Within ML-r2SCAN with HSE06 band edges, an Al-on-Se antisite in MgAl₂Se₄ (space group Pnma) (growth conditions giving the lowest defect formation energy) (remark: further charges may be stable) is found to have an energy of defect formation with the Fermi level at the gap centre of 2.84 eV. Within ML-r2SCAN+rVV10 with HSE06 band edges, Li incorporated on the Cd sublattice in Cd₂SnSiAs₄ (space group I4̄) (growth conditions giving the lowest defect formation energy) (remark: further charges may be stable) is found to have an energy of defect formation with the Fermi level at the gap centre of 0.37 eV. Within ML-r2SCAN with HSE06 band edges, Sc on Ga's site in Sr6Y2Ga4O15 (space group C2) (in the growth that favours it most) (remark: further charges may be stable) is found to have an energy of defect formation with the Fermi level at the gap centre of 0.53 eV. Within ML-r2SCAN with HSE06 band edges, interstitial H in Zr2Pt2GaBi (space group I-42d) (in the growth that favours it most) (remark: further charges may be stable) is found to have an energy of defect formation with the Fermi level at the gap centre of 1.26 eV. Within an ML model of the study of a defect (r2SCAN, against HSE06's band edges, with one trapped carrier's self-interaction removed), Li in an interstitial position in Ca₂Hf₃O₈ (space group C2/m) (remark: further charges may be stable) is found to have a formation energy of the defect with the Fermi level at mid-gap, under growth conditions that favour it of -1.22 eV. Within an ML model of the study of a defect (r2SCAN, against HSE06's band edges), Mg incorporated on the Al sublattice in Al₂GeTe (space group I4̄2d) (remark: further charges may be stable) is found to have a formation energy of the defect with the Fermi level at mid-gap, under growth conditions that favour it of 1.05 eV. Within ML-r2SCAN with HSE06 band edges, interstitial Ru in Sr4GaRuO8 (space group Cmmm) (in the growth that favours it most) (remark: further charges may be stable) is found to have an energy of defect formation with the Fermi level at the gap centre of 4.32 eV. Within ML-r2SCAN with HSE06 band edges, Sn incorporated on the Si sublattice in Zn₃Fe₂SiS₈ (space group P2₁) (growth conditions giving the lowest defect formation energy) (remark: further charges may be stable) is found to have an energy of defect formation with the Fermi level at the gap centre of 0.41 eV. Within ML-r2SCAN with HSE06 band edges, Na incorporated on the Ca sublattice in Ca₆InAs₅ (space group R3c) (growth conditions giving the lowest defect formation energy) (remark: further charges may be stable) is found to have an energy of defect formation with the Fermi level at the gap centre of 0.32 eV. I incorporated on the O sublattice in La₄Sb₂O₁₁ (space group P1̄) (growth conditions giving the lowest defect formation energy) was studied in ML-r2SCAN with HSE06 band edges (remark: further charges may be stable), where its energy of defect formation with the Fermi level at the gap centre equals 2.47 eV. H in an interstitial position in In₃AlP₄ (space group P4̄3m) (growth conditions giving the lowest defect formation energy) was studied in ML-r2SCAN with HSE06 band edges (remark: further charges may be stable), where its energy of defect formation with the Fermi level at the gap centre equals 1.82 eV. H in an interstitial position in GaAl₃O₆ (space group P1̄) (growth conditions giving the lowest defect formation energy) was studied in ML-r2SCAN with HSE06 band edges (remark: further charges may be stable), where its energy of defect formation with the Fermi level at the gap centre equals 0.97 eV. Within ML-r2SCAN+rVV10 with HSE06 band edges, Br on Se's site in BiIn2Se4 (space group P4/nnc) (in the growth that favours it most) (remark: further charges may be stable) is found to have an energy of defect formation with the Fermi level at the gap centre of 0.48 eV. Within ML-r2SCAN with HSE06 band edges, Si on N's site in Mg2PN3 (space group Cmc21) (in the growth that favours it most) (remark: further charges may be stable) is found to have an energy of defect formation with the Fermi level at the gap centre of 7.44 eV. Within ML-r2SCAN with HSE06 band edges, C incorporated on the O sublattice in ScZnAsO (space group P4/nmm) (growth conditions giving the lowest defect formation energy) (remark: further charges may be stable) is found to have an energy of defect formation with the Fermi level at the gap centre of 2.78 eV. Within ML-r2SCAN+rVV10 with HSE06 band edges, N incorporated on the Se sublattice in NaYP₂Se₆ (space group R3̄) (growth conditions giving the lowest defect formation energy) (remark: further charges may be stable) is found to have an energy of defect formation with the Fermi level at the gap centre of 1.54 eV.